Estimates, from a fitted model

The ML-estimated elastic constant C12 of Mo<sub>0.33</sub>P<sub>0.67</sub> is usually quoted as 87 GPa.